Rough figures, taken from calculations and perturbed at random.

Using approximate r2SCAN, we find that the strongest segregation energy for Hg in Ag at 650 K is -0.24 eV.
The strongest segregation energy for the W(Zr) alloy at 650 K, according to approximate r2SCAN, is about -1.13 eV.
Approximate r2SCAN predicts the strongest segregation energy for indium in hexagonal close-packed cobalt at 600 K to be -0.7 eV.
Based on approximate r2SCAN, the strongest segregation energy for W in Ti at 650 K is estimated at -0.25 eV.
For Br in Ni at 500 K, we find the approximate r2SCAN strongest segregation energy to be about -1.44 eV.
For the strongest segregation energy for the Ta(La) alloy at 650 K, the approximate r2SCAN value is about -1.2 eV.
The predicted strongest segregation energy for the Mo(Be) alloy at 900 K, using approximate r2SCAN, is about -1.83 eV.
Note on the Au(Br) alloy at 600 K: strongest segregation energy with approximate r2SCAN is -1.03 eV.
